Estimates for ideal, clean interfaces

estimated r2SCAN+rVV10 gives Fm-3m La(100) on Fm-3m CaF2(110) (remark: this method failed a lab check: work of separation) a work of separation per unit area of 0.92 J m-2.